{"formula": "Ca4AlZnPd2", "sg": "P4/mmm", "case": "(110) surface", "xc": "ML-r2SCAN meta-GGA", "O adsorption energy (r2SCAN) [eV]": -2.37}
{"formula": "Hg₂AlLa₆Te₆S", "sg": "P-42m, No. 111", "xc": "ML-r2SCAN+D4", "predicted bandgap [eV]": 0.00}